Properties predicted by machine learning for known or invented materials

Ta₀.₇Lu₀.₃O₂.₂/InAs stack; ML-r2SCAN with hybrid band edges (remark: a learned potential made the glass; this method failed a lab check); electron barrier 2.9 eV
Cs2NaTaSe4 (Fddd); ML-DFT-r2SCAN; electronic permittivity by r2SCAN 3.7
junction between In₀.₃₁₂₅Ga₀.₆₈₇₅As and Ge on AlAs₀.₁₈₇₅P₀.₈₁₂₅(001); ML-HSE06+SOC (remark: this method failed a lab check); electron barrier from the first layer into the second 0.2 eV
Sc₆GaP₂ (Immm); ML-DFT-r2SCAN; predicted band gap 0.0 eV
K₂AuP (Cmcm), Tm atom occupying an Au lattice site (TmAu), in the growth regime where the defect forms most readily; ML-r2SCAN+rVV10 with HSE06 band edges (remark: further charges may be stable); formation energy with Fermi level in mid gap 2.7 eV
Fm-3m NiO(100) with a P6₃mc InN(10-10) overlayer; ML-r2SCAN+rVV10 with HSE06 band edges; valence offset (film less substrate) 0.5 eV
Fd-3m LiZn(100)/Pbam PbZrO₃(001) stack; ML-r2SCAN+rVV10 with HSE06 band edges (remark: this method failed a lab check); electron barrier 0.2 eV
Be₂Sn₉O₂₀ (P-42m), temperature: 300; ML-DFT-r2SCAN; mean lattice thermal conductivity with one isotope of each element at 300 K by the Boltzmann equation in r2SCAN 13 W/(m K)
NaHoZnP2 (P3m1); ML-DFT-r2SCAN; formation energy -1.0 eV/atom
Fd-3m YPt₂(100)/P-31m CaSb₂O₆(10-12) stack; ML-r2SCAN+rVV10 with HSE06 band edges (remark: this method failed a lab check); electron barrier 0.3 eV
C₅H₁₀ClN₃ (P2₁/c); ML-DFT-HSE06; predicted band gap 5.5 eV
KNbH₂Cl₈ (P-1); ML-r2SCAN+rVV10; shear modulus 6 GPa
Y₆WO₁₂ (R-3), W on the Y site (WY); ML-r2SCAN with HSE06 band edges (remark: further charges may be stable); transition level above valence band (+1/0) 3.7 eV
CsNbSeO6 (P312), neutral O vacancy, O-rich; ML-DFT-r2SCAN; formation energy 1.2 eV
MnGa₂Se₃S (Cmcm); ML-DFT-r2SCAN; shear modulus 21 GPa
MgRh2Ge (P4/mmm), (001) surface; ML-DFT-r2SCAN; work function 3.7 eV